ML-r²SCAN+rVV10 gives non-crystalline S0.47Si0.31As0.22 (remark: a learned potential made the glass) a density of 2.47 g/cm³. ML-r²SCAN+rVV10 predicts that Ge–Sb–P glass (14 at.% Ge, 16 at.% Sb and 70 at.% P) (remark: a learned potential made the glass) has a density of 3.66 g/cm³. ML-r²SCAN+rVV10 gives non-crystalline S0.46Zn0.28Si0.26 (remark: a learned potential made the glass) a density of 3.01 g/cm³. ML-r²SCAN+rVV10 gives non-crystalline S0.78Ge0.13Sb0.09 (remark: a learned potential made the glass) a density of 2.72 g/cm³.